All results below come from a machine-learned surrogate that estimates what the named method would give; none is a calculation or measurement. Some random noise has been added.

If ML-r2SCAN+rVV10 is used for the Au(111)/MnP-type PdSi(111) interface with 4.5 Cl atoms per square nanometre (remark: this method has passed no lab check, and failed one on pairs that react), the resulting relaxed work of separation (cost per unit area of detaching the film, with the impurity on the more favourable face) is 0.8 J/m².
If ML-r2SCAN+rVV10 is used for an overlayer of TiN(001) on Ti-ended 312 MAX-type Ti3AlC2(0001) with H at an areal density of 6.2 nm^-2 at the buried interface (remark: this method has passed no lab check, and failed one on pairs that react), the resulting interfacial work of separation is about 1.7 J/m².
Estimated relaxed separation work for the TiAl(101)-on-ZrO2-ended BaZrO3(001) (cubic perovskite structure) interface carrying 6.3 H atoms per square nanometre (remark: not checked against measurements) (ML-r2SCAN): 0.9 J/m2.
The value we adopt for the ML-r2SCAN+rVV10 interfacial work of separation of MgF2(101) (rutile structure) covered first with 2.0 Si atoms per square nanometre and then with Be(0001) (remark: this method failed a lab check: a work of adhesion's change between two substrates) is 0.6 J/m2.
The ML-r2SCAN+rVV10 prediction for the relaxed work of separation (cost per unit area of detaching the film, with the impurity on the more favourable face) of the Pt(111)/La2O3(0001) (A-type sesquioxide structure) stack with 9.6 atoms of B per square nanometre between the layers (remark: this method failed a lab check: a work of adhesion's change between two substrates) is 2.4 J/m².
For reference, the ML-r2SCAN work of adhesion (energy per area to part the interface into relaxed surfaces, leaving the impurity where the energy is lower) for an overlayer of Ni(001) on TiO2-ended SrTiO3(001) (cubic perovskite structure) with S at a coverage of 0.15 ML at the buried interface (remark: not checked against measurements) is 0.3 J/m².
The short answer is that the ML-r2SCAN+rVV10 work of separation (relaxed, with the impurity staying on whichever surface gives the lower energy) for Ni2B(112) (CuAl2 structure) covered first with S impurities at 7.1e14 cm⁻² and then with NiAl(110) (remark: this method has passed no lab check, and failed one on pairs that react) is 1.4 J/m2.
Using ML-r2SCAN+rVV10, we find that the interfacial work of separation for Mg(0001) in contact with LiF(110) (rock salt structure) across an interface containing an amount of Si equivalent to 0.22 ML (remark: this method failed a lab check: a work of adhesion's change between two substrates) is about 0.91 J/m².
For Ni(111)/AlN(10-10) (wurtzite structure) with a sheet density of 5.7e14 H atoms per cm² between film and substrate (remark: not checked against measurements), the impurity-modified work of separation at the ML-r2SCAN level of theory is about 1.53 J/m2.
